Surrogate-model predictions

surrogate DFT-HSE06 predicts that the (F<sub>i</sub>–Ti<sub>Hf</sub>) defect complex in ordered Hf<sub>0.5</sub>Zr<sub>0.5</sub>O<sub>2</sub> [Pc] (an ordered alloy) (remark: shallow levels aren't counted) has an ε(−/2−) − E<sub>v</sub> of 3.86 eV.
surrogate DFT-HSE06 gives Ti on Si's site next to Ti on Si's site in 4H-SiC [P63mc] a pair binding energy (n-type limit, E<sub>F</sub> = E<sub>c</sub>, isolated defects minus complex) of 0.15 eV.
ML-estimated DFT-HSE06 predicts that the (V<sub>Ga</sub>–Y<sub>Ga</sub>) defect complex in wurtzite GaN [P6<sub>3</sub>mc] has a pair binding energy (E<sub>F</sub> = E<sub>v</sub> + E<sub>g</sub>/2, isolated defects minus complex) of 0.53 eV.
ML-predicted DFT-HSE06 gives the (Fe<sub>Zn</sub>–Cl<sub>O</sub>) defect complex in wurtzite ZnO a pair binding energy (Cl<sub>O</sub> (q = +1) + Fe<sub>Zn</sub> (q = +1) -> (Cl<sub>O</sub>-Fe<sub>Zn</sub>) (q = +2), isolated defects minus complex) of -0.69 eV.
ML-predicted DFT-HSE06 predicts that the (Cl<sub>As</sub>–C<sub>As</sub>) defect complex in CuAu-type In<sub>0.5</sub>Ga<sub>0.5</sub>As (an ordered alloy) has a pair binding energy (neutral defects, isolated defects minus complex) of 1.17 eV.
ML-DFT-HSE06 predicts that Al on Ge's site next to vanadium (V, which isn't a vacancy) on Ge's site in diamond-cubic Ge [Fd-3m] has a pair binding energy (p-type limit, E<sub>F</sub> = E<sub>v</sub>, isolated defects minus complex) of 0.47 eV.
ML-predicted DFT-HSE06 gives Ru migration by the interstitial mechanism in HfO2 [P21/c] (monoclinic, charge +4) a migration barrier of 3.22 eV.
estimated DFT-HSE06 gives Sn on La's site next to Y on La's site in hexagonal La2O3 [P-3m1] (remark: shallow levels aren't counted) an ε(−/3−) − E<sub>v</sub> of 4.83 eV.
ML-estimated DFT-HSE06 gives the (Zn<sub>Ga</sub>–Re<sub>Ga</sub>) defect complex in zinc-blende GaAs [F-43m] a pair binding energy (Re<sub>Ga</sub> (q = 0) + Zn<sub>Ga</sub> (q = -1) -> (Re<sub>Ga</sub>-Zn<sub>Ga</sub>) (q = -1), isolated defects minus complex) of 0.07 eV.
ML-estimated DFT-HSE06 predicts that Sb on Al's site next to a vacancy of O in alpha-Al2O3 [R-3c] has a pair binding energy (Sb<sub>Al</sub> (q = -2) + V<sub>O</sub> (q = 0) -> (Sb<sub>Al</sub>-V<sub>O</sub>) (q = -2), isolated defects minus complex) of 2.89 eV.
ML-DFT-HSE06 gives the (Ta<sub>Si</sub>–C<sub>N</sub>) defect complex in Si<sub>2</sub>N<sub>2</sub>O [Cmc2<sub>1</sub>] a pair binding energy (E<sub>F</sub> = E<sub>v</sub> + E<sub>g</sub>/2, isolated defects minus complex) of 1.37 eV.
ML-estimated DFT-HSE06 gives the (O<sub>S</sub>–Ca<sub>Mo</sub>) defect complex in 2H-MoS<sub>2</sub> [P6<sub>3</sub>/mmc] a pair binding energy (neutral defects, isolated defects minus complex) of 1.05 eV.
ML-DFT-r2SCAN predicts that Bi migration by the interstitial mechanism in YOF [R-3m] (rhombohedral, charge +1) has a migration barrier of 1.51 eV.
ML-predicted DFT-HSE06 predicts that the (Zn<sub>Sc</sub>–Ag<sub>Sc</sub>) defect complex in cubic Sc<sub>2</sub>O<sub>3</sub> has a pair binding energy (neutral defects, isolated defects minus complex) of 0.8 eV.
estimated DFT-HSE06 gives the (Re<sub>Be</sub>–Fe<sub>Be</sub>) defect complex in bromellite (BeO) a pair binding energy (n-type limit, E<sub>F</sub> = E<sub>c</sub>, isolated defects minus complex) of -0.81 eV.
ML-predicted DFT-HSE06 predicts that the (Cu<sub>Ge</sub>–C<sub>O</sub>) defect complex in quartz-type GeO<sub>2</sub> (remark: shallow levels aren't counted) has an ε(4+/3+) − E<sub>v</sub> of 0.27 eV.
surrogate DFT-HSE06 gives the (Sc<sub>Sn</sub>–P<sub>O</sub>) defect complex in rutile SnO<sub>2</sub> [P4<sub>2</sub>/mnm] a pair binding energy (P<sub>O</sub> (q = +1) + Sc<sub>Sn</sub> (q = -1) -> (P<sub>O</sub>-Sc<sub>Sn</sub>) (q = 0), isolated defects minus complex) of 0.85 eV.
ML-DFT-HSE06 predicts that Co migration by the interstitial mechanism in BN [P63/mmc] (hexagonal, charge 0) has a migration barrier of 0.15 eV.
estimated DFT-HSE06 gives the (As<sub>S</sub>–Ag<sub>Zn</sub>) defect complex in zinc-blende ZnS a pair binding energy (Ag<sub>Zn</sub> (q = 0) + As<sub>S</sub> (q = +1) -> (Ag<sub>Zn</sub>-As<sub>S</sub>) (q = +1), isolated defects minus complex) of 0.64 eV.
ML-DFT-HSE06 predicts that the (Mn<sub>Ga</sub>–As<sub>Ga</sub>) defect complex in zinc-blende GaP [F-43m] (remark: shallow levels aren't counted) has an ε(−/2−) − E<sub>v</sub> of 2.22 eV.
estimated DFT-HSE06 predicts that the (Sr<sub>In</sub>–Fe<sub>In</sub>) defect complex in bixbyite In<sub>2</sub>O<sub>3</sub> has a pair binding energy (Fe<sub>In</sub> (q = 0) + Sr<sub>In</sub> (q = 0) -> (Fe<sub>In</sub>-Sr<sub>In</sub>) (q = 0), isolated defects minus complex) of 0.7 eV.
surrogate DFT-r2SCAN predicts that Mo<sub>i</sub> diffusion in GaSb [F-43m] (zinc-blende, +1 charge state) has a migration barrier of 0.95 eV.
ML-predicted DFT-HSE06 gives B on Si's site next to interstitial Cu in α-quartz SiO2 [P3221] a pair binding energy (p-type limit, E<sub>F</sub> = E<sub>v</sub>, isolated defects minus complex) of 0.88 eV.
estimated DFT-HSE06 gives Se incorporated on the As sublattice next to Br incorporated on the As sublattice in cubic boron monoarsenide [F-43m, #216] (remark: shallow levels aren't counted) an ε(2+/+) − E<sub>v</sub> of 0.78 eV.